These calculated values have been blurred a little, so none is exact.

Note on Be dissolved in Ni at 500 K: grain boundary segregation free energy with approximate r2SCAN is -0.54 eV.
Estimated grain boundary segregation free energy for Ti dissolved in Ni at 900 K (approximate r2SCAN): -0.37 eV.
For reference, the approximate r2SCAN grain boundary segregation free energy for Re in Ni at 450 K is about -0.3 eV.
The value we adopt for the approximate r2SCAN grain boundary segregation free energy of Al solute in hcp Co at 800 K is about -0.02 eV.
The approximate r2SCAN data give the grain boundary segregation free energy for Ga dissolved in Al at 450 K as -0.17 eV.
Here the grain boundary segregation free energy for Te in Ni at 800 K is given by approximate r2SCAN as -1.15 eV.
The predicted grain boundary segregation free energy for Re dissolved in Co at 450 K, using approximate r2SCAN, is about -0.7 eV.
With exchange and correlation described by approximate r2SCAN, the grain boundary segregation free energy for Cd dissolved in Ta at 550 K is -0.6 eV.
This section concerns Mo dissolved in Ni at 400 K, whose grain boundary segregation free energy in approximate r2SCAN is about -0.18 eV.
For a system consisting of Rh dissolved in Au at 550 K, the approximate r2SCAN grain boundary segregation free energy is 0.10 eV.
When Ta in Co at 700 K is treated with approximate r2SCAN, the grain boundary segregation free energy is -0.59 eV.
Evaluating the grain boundary segregation free energy for Sn dissolved in Rh at 400 K with approximate r2SCAN gives -0.38 eV.
